Compound	Symmetry	System	Functional	Ionization potential [eV]
GeS3	I212121	(012) surface, from the bulk band edges	ML-HSE06	6.75
Ba2GaAsO6	Fm-3m	(311) facet, from the bulk band edges	ML-r2SCAN	5.04
Mg2As2Se6	R-3	(10-11) surface, from the bulk band edges	ML-r²SCAN+rVV10	6.04
Sr6FeRh3O12	R32	(10-14) facet, from the bulk band edges	ML-HSE06	4.08
Al3YO6	R-3	(11-23) facet, from the bulk band edges	ML-r2SCAN	6.60
AgOCN	P21/m	(10-1) surface, from the bulk band edges	ML-r²SCAN+rVV10	6.09
Ra5B4O10F2	C2/c	(001) facet, from the bulk band edges	ML-HSE06	5.44
Sr3Cu2Cd2As4	P-3m1	(10-12) facet, from the bulk band edges	ML-HSE06	3.33